Machine-learning estimates, not calculations

[ML-HSE06] beta-Ga2O3 (space group No. 12), (Te_{O} + O_{i}) complex: association energy (Te_{O}× + O_{i}× ⇌ (Te_{O}–O_{i})×, positive = bound) = 0.62 eV
[estimated HSE06] wurtzite AlN, (Sn_{Al} + Zn_{Al}) complex: association energy (Sn_{Al}• + Zn_{Al}× ⇌ (Sn_{Al}–Zn_{Al})•, positive = bound) = 0.1 eV
[ML-HSE06] diamond-cubic Ge (space group No. 227), (Bi_{Ge} + N_{Ge}) complex: association energy (Fermi energy at mid-gap, positive = bound) = 1.31 eV
[ML-estimated HSE06] wurtzite BeO (space group P63mc), Nb on Be's site next to P on O's site: association energy (Nb_{Be}′ + P_{O}′ ⇌ (Nb_{Be}–P_{O})′′, positive = bound) = 0.78 eV
[ML-predicted HSE06] α-quartz SiO2, (F_{O} + Cu_{i}) complex: association energy (neutral defects, positive = bound) = 4.15 eV
[ML-predicted r2SCAN] InP (space group F-43m), Te migration by the interstitial mechanism, zinc-blende, charge +2: migration barrier = 1.22 eV
[ML-estimated HSE06] cubic GaP, (Se_{P} + Zn_{Ga}) complex: association energy (Fermi energy at the conduction band edge, positive = bound) = 0.59 eV
[surrogate HSE06] zinc-blende SiGe (space group F-43m), Sn on Ge's site next to interstitial O, an ordered alloy: association energy (Sn_{Ge}× + O_{i}× ⇌ (Sn_{Ge}–O_{i})×, positive = bound) = 0.02 eV
[surrogate HSE06] 4H-SiC, (Si_{C} + Mn_{i}) complex: association energy (Fermi energy at the valence band edge, positive = bound) = 1.16 eV
[ML-predicted HSE06] InGaZnO4 (space group P2/m), N on O's site next to interstitial Be, an ordered alloy (remark: shallow levels aren't counted): ε(6+/2+) − Ev = 0.49 eV
[ML-predicted HSE06] wurtzite ZnO (space group No. 186), (Cu_{i} + Zn_{i}) complex: association energy (Cu_{i}•• + Zn_{i}•• ⇌ (Cu_{i}–Zn_{i})••••, positive = bound) = -1.49 eV
[surrogate HSE06] monoclinic HfZrO4 (space group No. 7), (C_{O} + P_{Zr}) complex, compositionally ordered alloy: association energy (C_{O}•••• + P_{Zr}• ⇌ (C_{O}–P_{Zr})•••••, positive = bound) = 2.11 eV
[ML-predicted HSE06] c-BN, (Fe_{i} + H_{i}) complex (remark: shallow levels aren't counted): ε(2+/+) − Ev = 2.24 eV
[surrogate HSE06] θ-Al2O3, (B_{Al} + In_{Al}) complex: association energy (B_{Al}• + In_{Al}× ⇌ (B_{Al}–In_{Al})•, positive = bound) = 0.24 eV
[estimated HSE06] anatase TiO2, (W_{Ti} + V_{O}) complex (remark: shallow levels aren't counted): Ec − ε(3+/2+) = 0.38 eV
[ML-estimated HSE06] bixbyite Sc2O3 (space group No. 206), interstitial Fe diffusion, singly positive: migration barrier = 1.01 eV